Estimates, from a fitted model

Each compound, then its ML-estimated melting point [K]
RbSrTbTe₃ is 1520
Al₀.₅B₀.₅N is 1915
Y₃Mn₂F₁₃ is 1263
Zn2Sn is 602
Mn₂Tl₆BiBr₁₀Cl₃ is 663
CrS₃ (Pnma) is 1079
K₂PdSe₂ (Cmc2₁) is 989
HoS₀.₄₀₂₈I₀.₆₀₄₂O₀.₀₁₅ is 1609
Sm26In9Rh8 is 1155
Fe₂P₂Tb (I4/mmm) is 1811
Ti₀.₉₇₅Tl₀.₀₄S₂ is 1404
Li₂Ga₆IrO₁₂ is 1582
In2Sb is 498
B₂₄H₁₂ is 899
Rb₂Hf₄Fe₃Br₆Cl₁₈ is 772
Sr₂YI₇ is 969
CsPd is 802
Sn₀.₈₉₆Ge₀.₀₉₉₆Te is 945
NaK₃YF₇ is 1125
K3SI is 1030
Br₆K₃La (Fm3̄m) is 922
Cu2Zn (Imma) is 1094
GdEuO₃ is 2418
SeF₄ is 250
Pr26Ga9Ru8 is 1032
CsYS₂ (R3̄m) is 1887
La₂.₉₄Nd₀.₀₆Se₄ (I4̄3d) is 2068
Na₂ZnCl₄ is 707
Tl₂Sn₃S₄ is 810
K₂CaGe₅O₁₂ is 1404
TmSiSc₄ is 1611
Al₃Pt (Pm3̄n) is 1505